Estimates, from a fitted model

Each compound, then its ML-estimated band-gap energy [eV]
Na4Fe2B2PdSe8, 1.4
BaZnBiF [P4/nmm], 0.56
EuAl2S4, 3.0
Ti2NiV0.4P1.6O10, 2.6
TlPb0.3Ge0.7Br3, 2.4
Pd2BiS1.6Se0.4I3, 1.0
TbAl0.3Fe0.7O3, 2.2
Cs5As3, 0.47
K4La4Te19, 0.80
BaGdTe3Au, 1.3
NdTiO4 [I4_1/amd], 3.6
TlBi0.8Sm0.2S2, 0.79
Nd4TlSbS9, 2.0
Ga1.5Sb0.5Te3, 1.0
Ag3SBr0.2I0.8 [Pm-3m], 1.0
RbVPbO4, 3.1
Ca2MgSi0.4C1.6O7, 6.8
LaCaMo2O8, 3.9
ZrPCl, 1.4
Mg2Sn0.45Si0.55, 0.54
Ge0.19Sn0.81O2, 3.8
Cs0.4Ag0.6Cl, 3.9
Sr2VScO6, 2.4
CsGaNiS3, 1.7